Machine-learning estimates, not calculations

Task: estimate the ML-r2SCAN+rVV10 result for P-3m1 Sc2C(0001) on P-3m1 Tm2O2S(0001) (remark: this method failed a lab check: work of separation).
Answer: separation work 2.7 J m⁻²